Surrogate-model predictions

Calculations on an interstitial beryllium atom paired with boron incorporated on the hafnium sublattice in ferroelectric orthorhombic HfO2 with ML-predicted HSE06 (remark: shallow levels aren't counted) yield a (2+/3+) triple donor level above the valence band of 0.57 eV.